Every entry in this file is a machine-learned estimate of what the listed functional would return, not a calculated or measured result. Some random noise has been added.

The ML-HSE06 hybrid DFT number for the E_bind (energy released on pairing) for neutral pair from neutral constituents of the F_i-C_O associate in hexagonal La2O3 (P-3m1, no. 164) is 0.40 eV.
System: a Sb-on-Sn substitution neighboring interstitial Cr in rutile tin dioxide (P4_2/mnm, tetragonal); functional: ML-HSE06 hybrid DFT; binding energy (positive if they attract) (between neutral defects): about 0.1 eV.
The entry for a Li–Zn defect pair (Li_Cu–Znᵢ) in cuprite copper(I) oxide records the ML-HSE06 hybrid DFT E_bind (neutral pair from neutral constituents, > 0 is attractive) as 1.1 eV.
At the ML-HSE06 hybrid DFT level, the pair binding energy (neutral charge states, negative if unbound) for one aluminum atom adsorbed on the sheet and gold on the W sublattice on neighbouring sites in 1L WS2 is 3.6 eV.
For a system consisting of a Ni interstitial defect adjacent to a Cl interstitial defect (Ni_i–Cl_i) in cassiterite (SnO2), the ML-HSE06 hybrid DFT complex binding energy (neutral pair from neutral constituents, energy released on pairing) is 2.0 eV.
For reference, the ML-HSE06 hybrid DFT binding energy E$_{b}$ for neutral pair from neutral constituents (isolated defects minus complex) for the complex formed by molybdenum in an interstitial position and a phosphorus substitutional on zirconium in monoclinic ZrO$_{2}$ is 2.9 eV.
Question: For a Hf interstitial paired with a Ca-for-Ge substitution (Hf(i)–Ca(Ge)) in α-quartz GeO2, what is the binding energy for neutral defects (isolated defects minus complex) in ML-HSE06 hybrid DFT? Answer: 7.90 eV.
Result for nitrogen on the S sublattice with carbon at a site normally held by S as its nearest neighbour in 1L WS2, ML-HSE06 hybrid DFT level, binding energy (neutral pair relative to its separate neutral parts, positive if bound): about 1.3 eV.
[ML-HSE06 hybrid DFT] The binding energy (positive if they attract) (between neutral defects) for interstitial Pd next to interstitial Zr in α-Al2O3 (R-3c) is about 2.4 eV.
The ML-HSE06 hybrid DFT pairing energy for neutral defects (positive if bound) for the (Pd_i–Sc_i) defect complex in OZn is 1.95 eV.
In ML-HSE06 hybrid DFT, the pair binding energy (neutral charge states, negative if unbound) associated with a single fluorine adatom and substitutional hydrogen on the Se site on neighbouring sites in 1L MoSe2 is 2.09 eV.
We consider the (Fe_i + Nb_i) complex in ZrSiO4 (I41/amd), for which the ML-HSE06 hybrid DFT E_b (positive = bound) for neutral pair from neutral constituents is 0.4 eV.
Estimated E_bind (energy released on pairing) for neutral pair from neutral constituents for a defect pair of a Ti vacancy and a Ba dopant on a Ti site in rutile (TiO₂) (ML-HSE06 hybrid DFT): 2.9 eV.
Checked the ML-HSE06 hybrid DFT E_b for neutral defects (isolated defects minus complex) for Ge on Al's site next to Sc on Al's site in zinc-blende AlAs (F-43m) and got 0.06 eV.
